# Values estimated by a neural network (not calculations)

face-centered cubic palladium, Zr in dilute solid solution by ML-r²SCAN => enthalpy of solution from the pure element -3.67 eV
copper [Fm3̄m], Bi in dilute solid solution by ML-r²SCAN => enthalpy of solution from the pure element 1.93 eV